Estimated by a model fitted to DFT

diamond-cubic Ge, 1NN complex of As occupying one Ge site with an interstitial Cl atom
functional: surrogate HSE06
binding energy evaluated at the conduction band's bottom: 0.62 eV

zinc telluride (F-43m), interstitial vanadium diffusion, zinc-blende, net charge 0
functional: ML-predicted DFT (r2SCAN)
migration barrier: 1.01 eV

polar orthorhombic HfO2, Cr interstitial in charge state +2
functional: ML-estimated r2SCAN
rate-limiting migration barrier: 2.64 eV

Pt, P_Pt with a neighbouring V_Pt, fcc
functional: estimated r2SCAN
long-range migration barrier: 0.71 eV

Mo (Im-3m), vacancy-mediated niobium diffusion, bcc, on Mo's site, paired with a vacancy of Mo
functional: ML-r2SCAN
hopping barrier for long-range diffusion: 1.5 eV

monoclinic ZrO2 (P21/c), gallium substituting for zirconium beside beryllium in place of one zirconium atom
functional: ML-HSE06
binding energy associated with Be_Zr(0) + Ga_Zr(-1) → Be_Zr–Ga_Zr(-1): 0.98 eV

BN, +2 state of interstitial Ru atoms, hexagonal
functional: ML-predicted r2SCAN
migration energy: 0.7 eV

InGaAs2 (P-4m2), +1 state of the interstitial Li atom, ordered zinc-blende
functional: estimated r2SCAN
rate-limiting migration barrier: 0.47 eV

beta-Ga2O3 (C2/m), P on Ga's site next to Sn on Ga's site
functional: ML-estimated HSE06
binding energy (positive if they attract) (Fermi level at the host's own trapped hole's level): -0.62 eV

Hf0.5Zr0.5O2 in hafnia's polar orthorhombic form, with Hf and Zr in alternate (001) planes, Al on the Hf sublattice immediately neighbouring the Co_i defect
functional: ML-predicted HSE06
remark: shallow levels aren't counted
thermodynamic charge transition level (+3/+2) from the valence band: 1.07 eV

3C-SiC (F-43m), Be_Si-F_i pair
functional: ML-estimated HSE06
binding energy (attraction positive) for Be_Si(0) + F_i(+1) → Be_Si–F_i(+1): 2.27 eV

YF3, interstitial Sb atoms in charge state +5, orthorhombic
functional: estimated r2SCAN
migration enthalpy: 2.34 eV

quartz (SiO2) (P3221), Ga_Si-Zn_Si pair
functional: ML-HSE06
remark: shallow levels aren't counted
energy of the -1/-2 transition above the valence band top: 2.88 eV

anatase (TiO2), Mn replacing a Ti atom beside As in place of one Ti atom
functional: surrogate HSE06
binding energy (attraction positive) for As_Ti(+1) + Mn_Ti(-1) → As_Ti–Mn_Ti(0): 0.23 eV

cubic In2O3, complex of C on the In site and an In vacancy
functional: ML-predicted HSE06
E_B (neutral): 2.11 eV

rhombohedral LaAlO3, +2 state of interstitial Fe
functional: estimated HSE06
hopping barrier for long-range diffusion: 1.97 eV

silicon, single Sb atom replacing Si with the Cu_i defect as its nearest neighbour
functional: surrogate HSE06
energy lowering upon pairing, Sb_Si(+1) + Cu_i(0) + e⁻ → Sb_Si–Cu_i(0): 0.25 eV

zinc-blende GaAs, molybdenum in place of one gallium atom beside an arsenic atom occupying a gallium site
functional: ML-estimated HSE06
remark: shallow levels aren't counted
energy of the +3/+2 transition above the valence band top: 0.12 eV

β-Si3N4, first-neighbour pair formed by the Te-on-N substitution and C at a site normally held by Si
functional: ML-predicted HSE06
pair binding energy (C_Si(-2) + Te_N(+1) → C_Si–Te_N(-1)): 3.92 eV

wurtzite AlN, extra K atom between lattice sites adjacent to one N atom in an interstitial position
functional: estimated HSE06
Fermi-level-dependent binding energy at the conduction band's bottom: 2.33 eV

α-quartz GeO2 (P3121), first-neighbour pair formed by substitutional Mg on the Ge site and Sc at a site normally held by Ge
functional: ML-estimated HSE06
binding energy, neutral complex from neutral partners: 1.85 eV

wurtzite GaN (P63mc), complex of the Cu interstitial and a single As atom replacing N at nearest-neighbour separation
functional: ML-HSE06
remark: shallow levels aren't counted
ε(+2/+1) − E_V: 0.7 eV

WS₂ (tungsten disulphide) (P6₃/mmc, hexagonal), interstitial vanadium diffusion, bulk 2H, q=+3
functional: estimated r²SCAN
migration barrier: 1.42 eV

wurtzite ZnO (P63mc), Na_Zn-Mn_i pair
functional: ML-predicted HSE06
remark: shallow levels aren't counted
distance of the +1/0 level below the conduction band: 0.37 eV